Predictions of a model fitted to DFT (not simulated directly):

compound, space group, functional, remark, result
Co2Si-structured Ni2Si (101) with a Cu (111) overlayer, -, ML-r2SCAN+rVV10, this method failed a lab check, metal–substrate work of adhesion W_a (not exceeding 2σ_metal) 3.51 J/m²
In4BiTe2, I41/amd, ML-r2SCAN+rVV10, -, total DOS at the Fermi energy calculated with SOC 0.371 per eV per atom